Machine-learning estimates, not calculations

We ran estimated r2SCAN+rVV10 on the Ru(0001)/Ta2O5(111) interface (remark: this method failed a lab check: a work of adhesion's change between two substrates) and found that its work of separation is 1.54 J/m². When hexagonal Hf(0001)/orthorhombic LaCrO3(001) is calculated with estimated r2SCAN+rVV10 (remark: this method failed a lab check: work of separation), the work of separation is 3.87 J/m². We ran estimated r2SCAN+rVV10 on hexagonal WB2(0001)/A15 Nb3Au(110) and found that its work of separation is 5.07 J/m². We ran estimated r2SCAN+rVV10 on the La(001)/C-terminated WC(0001) interface (remark: this method has passed no lab check, and failed one on pairs that react) and found that its work of separation is 5.26 J/m². When hexagonal WS2(0001)/fluorite-type HgF2(110) is calculated with estimated r2SCAN+rVV10, the work of separation is 0.36 J/m². We ran estimated r2SCAN+rVV10 on fcc Pd(111)/cubic YP(100) and found that its work of separation is 2.77 J/m². We ran estimated r2SCAN+rVV10 on cubic VN(100)/monoclinic MgGeO3(110) (remark: this method failed a lab check: work of separation) and found that its work of separation is 0.82 J/m². When fcc Au(111)/cubic In2O3(100) is calculated with estimated r2SCAN+rVV10 (remark: this method failed a lab check: work of separation), the work of separation is 1.14 J/m². We ran estimated r2SCAN+rVV10 on Cr(110) on MgWO4(−111) (wolframite structure) (remark: this method failed a lab check: a work of adhesion's change between two substrates) and found that its work of separation is 1.86 J/m². When hexagonal MoN(11-20)/antiperovskite Ti3InN(111) is calculated with estimated r2SCAN+rVV10, the work of separation is 4.96 J/m². We ran estimated r2SCAN+rVV10 on hexagonal Hf3Al3C5(0001)/1T-PdTe2(0001) and found that its work of separation is 1.86 J/m². When fcc Pt(100)/orthorhombic AlO2H(100) is calculated with estimated r2SCAN+rVV10 (remark: this method failed a lab check: work of separation), the work of separation is 0.53 J/m². When tetragonal CuAlSe2(101)/tetragonal Sr2ZnN2(001) is calculated with estimated r2SCAN+rVV10, the work of separation is 0.63 J/m². We ran estimated r2SCAN+rVV10 on CsCl-type NdCd(100)/cubic Cu3Au(100) and found that its work of separation is 3.19 J/m². When hexagonal Pt2Si3(0001)/tetragonal WSi2(110) is calculated with estimated r2SCAN+rVV10, the work of separation is 3.22 J/m². When tetragonal TaO2(100)/cubic NdB6(111) is calculated with estimated r2SCAN+rVV10, the work of separation is 1.53 J/m². We ran estimated r2SCAN+rVV10 on orthorhombic BaI2(100)/Ruddlesden-Popper Ba2ZrS4(001) and found that its work of separation is 0.38 J/m². We ran estimated r2SCAN+rVV10 on Tl(0001) on HfO2(−111) (baddeleyite structure) (remark: this method failed a lab check: a work of adhesion's change between two substrates) and found that its work of separation is 0.54 J/m². When rhombohedral FeBO3(10-11)/cubic Ge(110) is calculated with estimated r2SCAN+rVV10, the work of separation is 1.2 J/m². When Pm-3m PrHg(111) on Pm-3m TbMg(111) is calculated with estimated r2SCAN+rVV10, the work of separation is 2.52 J/m². We ran estimated r2SCAN+rVV10 on F-43m AlSb(110) on Pm-3m Na3OCl(100) and found that its work of separation is 1.27 J/m². We ran estimated r2SCAN+rVV10 on trigonal TiS2(0001)/hexagonal MnTe(10-10) and found that its work of separation is 0.26 J/m². When D0a TaNi3(001)/bcc Cr(110) is calculated with estimated r2SCAN+rVV10, the work of separation is 4.44 J/m². We ran estimated r2SCAN+rVV10 on fcc Pt(111)/bcc Li(110) and found that its work of separation is 3.47 J/m². We ran estimated r2SCAN+rVV10 on Pnma PdGe(011) on Pnma PtGe(011) and found that its work of separation is 2.54 J/m². When Fm-3m Pb(100) on P63/mmc Mg(0001) is calculated with estimated r2SCAN+rVV10, the work of separation is 1.04 J/m². We ran estimated r2SCAN+rVV10 on Fddd Ag2SeO4(011) on Imma Zn2SnO4(010) [spinel (110)] and found that its work of separation is 1.25 J/m². When P-6m2 TaN(10-11) on R-3 CaSnF6(11-20) is calculated with estimated r2SCAN+rVV10 (remark: this method failed a lab check: work of separation), the work of separation is 3.06 J/m². When R-3m LiPb(11-20) on Pm-3m TmAu(110) is calculated with estimated r2SCAN+rVV10, the work of separation is 1.73 J/m². We ran estimated r2SCAN+rVV10 on hexagonal CdSe(11-20)/spinel MgSc2S4(110) and found that its work of separation is 0.62 J/m². We ran estimated r2SCAN+rVV10 on orthorhombic MoP2(010)/hexagonal GaN(10-10) (remark: this method failed a lab check: work of separation) and found that its work of separation is 2.16 J/m². We ran estimated r2SCAN+rVV10 on tetragonal MoSi2(001)/fcc Al(110) and found that its work of separation is 2.41 J/m².